Approximate values from a learned model for real and hypothetical materials (not calculations).

We ran ML-r²SCAN+rVV10 on amorphous H48Si12N15B25 at 2.153 g/cm³ (remark: a learned potential made the glass) and found that its formation energy is -0.2 eV/atom. We ran ML-r²SCAN+rVV10 on amorphous Al45La30Hf25 oxide (remark: a learned potential made the glass) and found that its formation energy is -3.5 eV/atom. When amorphous Zr44Co47W9 is calculated with ML-DFT (r2SCAN) (remark: a learned potential made the glass), the formation energy is 0.0 eV/atom. We ran ML-r²SCAN+rVV10 on amorphous Ge31Te54S15 (remark: a learned potential made the glass) and found that its formation energy is 0.0 eV/atom. We ran ML-r²SCAN+rVV10 on Nb0.59Si0.27Ti0.14O2.29 glass (remark: a learned potential made the glass) and found that its formation energy is -2.9 eV/atom. We ran ML-r²SCAN+rVV10 on Se0.48S0.28Ge0.24 glass (remark: a learned potential made the glass) and found that its formation energy is -0.2 eV/atom. We ran ML-r²SCAN+rVV10 on Te0.79In0.21 glass (remark: a learned potential made the glass) and found that its formation energy is -0.1 eV/atom. We ran ML-DFT (r2SCAN) on glassy Cu0.69Zr0.31 (remark: a learned potential made the glass) and found that its formation energy is -0.1 eV/atom. We ran ML-r²SCAN+rVV10 on Nb0.95Si0.05O2.48 glass (remark: a learned potential made the glass) and found that its formation energy is -2.8 eV/atom. When amorphous Zn39In32Sn29 oxide is calculated with ML-r²SCAN+rVV10 (remark: a learned potential made the glass), the formation energy is -1.7 eV/atom. When Zr0.74Ta0.26O2.13 glass is calculated with ML-r²SCAN+rVV10 (remark: a learned potential made the glass), the formation energy is -3.5 eV/atom. When B0.61Hf0.32Ti0.07O1.7 glass is calculated with ML-r²SCAN+rVV10 (remark: a learned potential made the glass), the formation energy is -3.0 eV/atom.